Surrogate-model predictions

We ran ML-estimated r²SCAN+rVV10 on a thorium monotelluride (110)/HfRu (111) junction and found that its interface separation energy is 3.48 J m-2.
We ran ML-estimated r²SCAN+rVV10 on Pm-3m Ti3AlN(100) on F-43m InAs(110) (remark: this method failed a lab check: work of separation) and found that its interface separation energy is 1.61 J m-2.